| Compound | Space group | Theory | Remark | Result |
|---|---|---|---|---|
| CuPd (110) deposited on matlockite-type LaOCl (001) | - | ML-r²SCAN+rVV10 | this method failed a lab check | work of interfacial separation per unit area 0.64 J/m2 |
| YBiB15C11N15H26Te3 | No. 1 | ML-HSE06 | - | estimated band gap E_g 1.64 eV |